Within ML-r2SCAN+rVV10, Sr6O3SeS2 in C2/m, #12 (remark: without LO-TO splitting) is found to have a highest-frequency Γ mode without LO–TO splitting of 388 cm^-1. the β-Al0.5In0.5GaO3–β-(Al0.375Ga0.625)2O3 heterointerface grown on β-Al0.75Ga1.25O3(−201) was studied in an ML model of a dielectric-dependent hybrid+SOC (remark: this method failed a lab check), where its valence band offset (β-Al0.5In0.5GaO3 relative to β-Al0.75Ga1.25O3) equals 0.60 eV. a Pd2Si contact to β-Ga2O3 (100) was studied in ML-r2SCAN, where its γ_int equals 0.83 J m-2. The (031) facet of Hf6MnZn5 in Immm, #71 was studied in ML-r2SCAN, where its E_surf equals 2.09 J m-2. the Ba0.5Pb0.5Zr0.25Hf0.75O3–Ba0.5Pb0.5HfO3 heterointerface grown on Sr0.5Pb0.5HfO3(001) was studied in an ML model of a dielectric-dependent hybrid+SOC (remark: this method failed a lab check), where its conduction band offset (Ba0.5Pb0.5HfO3 relative to Ba0.5Pb0.5Zr0.25Hf0.75O3) equals 0.03 eV. Within ML-r2SCAN, amorphous Si93Mg7 oxide (remark: a learned potential made the glass) is found to have a ΔEf of -2.91 eV per atom. Within ML-r2SCAN+rVV10, Ta3SeI7 in P63mc, #186 is found to have a predicted band-gap energy of 0.82 eV. Within ML-HSE06 with spin-orbit coupling where it matters, averaged at 300 K, over all directions, Mn2Zn13Cu3S18 in R3m, #160 is found to have an avg. mh* at the HSE06 level of 1.53 m0. monolayer SnS2 on PtTe2 was studied in ML-r2SCAN+rVV10, where its unrelaxed separation energy per unit area equals 0.26 J m-2. amorphous Si0.43Ta0.31Sc0.17Ti0.09O2.07 was studied in ML-r2SCAN (remark: a learned potential made the glass), where its ΔEf equals -3.05 eV per atom. CsBaVS4 in Pnma, #62 was studied in ML-r2SCAN+rVV10, where its shear modulus of elasticity equals 12.8 GPa. Within ML-r2SCAN+rVV10 with HSE06 band edges, single-layer WSSe (S side down) supported on Tl (0001) (remark: this method failed a lab check) is found to have a φBn of 0.21 eV. Within ML-r2SCAN, Ca2La2Ir in I-43m, #217 is found to have an intraband plasma frequency of 1.91 eV. Ag6Zn3Sn3Se4S8 in Cm was studied in ML-r2SCAN, where its r2SCAN-calculated ε_inf equals 7.74. The (101) facet of BiSF in P4/nmm, #129 (from the bulk band edges) was studied in ML-HSE06, where its IP equals 6.38 eV. Li2Si3Ag6Hg3Te3S10 in P-1, #2 was studied in ML-r2SCAN, where its shear modulus of elasticity equals 12.9 GPa. amorphous silicon-hydrogen (40 at.% Si and 60 at.% H, ρ = 1.790 g/cm³) was studied in ML-r2SCAN (remark: a learned potential made the glass), where its static relative permittivity εr equals 7.29. Within ML-r2SCAN+rVV10 with HSE06 band edges, Ca3VN3 (001) on a TiO2 (112) [I41/amd] substrate is found to have a valence band offset (Ca3VN3 relative to TiO2) of 2.59 eV. The (100) facet of Zr in Fm-3m, #225 was studied in ML-RPBE, where its Ead of S using RPBE equals -3.58 eV. La2SnSb in Cmcm, #63 was studied in ML-r2SCAN+rVV10, where its heat of formation equals -1.20 eV per atom. Within ML-r2SCAN+rVV10, ZnTe (110) covered by YPtSb (110), lattice match 2 (remark: this method failed a lab check) is found to have a work of separation (WoS) of 1.20 J m-2. B on Se's site in CaB2Se4 in Cccm was studied in ML-r2SCAN+rVV10 with HSE06 band edges (remark: further charges may be stable), where its ε(0/+) − Ev equals 1.43 eV. Mo alloyed with Sn (T = 550 K) was studied in ML-r2SCAN, where its Gibbs energy of GB segregation equals -0.93 eV. a-SiO2/(Ac,P)Ox/a-HfO2 (Ac:P = 50:50 in the interlayer) was studied in ML-r2SCAN (remark: a learned potential made the glass; this method failed a lab check; the HfO2 is largely crystalline), where its threshold voltage shift equals -0.501 V.